Estimates, from a fitted model

For each compound: ML-estimated band gap [eV]; ML-estimated temperature of fusion [K]
As0.02P0.98: 0.46, 836
Cd1.8Cu0.2Os2N7: 1.06, 1158
Ta0.4Hf0.5N0.6O1.5: 2.44, 2150
ZnIn2Te1.16Se2.84: 1.73, 1240
Li4.7Ga0.3TeO6: 4.67, 1366
In2BiBr6: 2.72, 596
RbInTe2.99Se0.01O8: 3.90, 1085
Ba3Ho2In2P4S19: 2.98, 1273